Predictions of a model fitted to DFT for real and hypothetical materials.

Within ML-RPBE, the (001) surface plane of triclinic Mg$_{8}$Cd$_{2}$Te$_{5}$S$_{5}$ (P$\bar{1}$) is found to have a CH$_{3}$ adsorption energy (RPBE) of 1.74 eV.
The (11$\bar{2}$0) surface plane of rhombohedral Fe$_{3}$O$_{3}$(VO$_{4}$) (R3m) was studied in ML-r2SCAN meta-GGA, where its carbon adsorption energy calculated with the r²SCAN functional equals 3.72 eV.
Within ML-RPBE, the (110) surface plane of monoclinic Sc$_{6}$P$_{2}$S$_{3}$ (C2/m) is found to have an E$_{ad}$ of C using RPBE of 1.71 eV.
The (100) surface plane of tetragonal scandium molybdenum nitride Sc$_{4}$MoN$_{4}$ (P4/nmm) was studied in an ML model of the study of adsorption in HSE06+D4 (starting from r2SCAN's structures), where its ΔE$_{ads}$ of H (HSE06-D4) equals -1.18 eV.
The (01-18) surface of SrSnGe3 (R-3m) was studied in ML-RPBE, where its CO adsorption energy (RPBE) equals -0.33 eV.
The (112) surface plane of orthorhombic W-Y-Ru compound W$_{2}$YRu$_{2}$ (Immm) was studied in ML-RPBE, where its E$_{ad}$ of N using RPBE equals -1.79 eV.
The (001) surface plane of monoclinic Co-Cu compound CoCu (C2/m) was studied in an ML model of the study of adsorption in HSE06 (starting from r2SCAN's structures), where its E$_{ads}$ of CO (HSE06) equals -0.91 eV.
The (100) surface plane of cubic Sc-Pt-Zn compound ScPt$_{2}$Zn (Fm$\bar{3}$m) was studied in ML-r2SCAN meta-GGA, where its adsorption energy of COOH calculated with the r²SCAN functional equals -1.61 eV.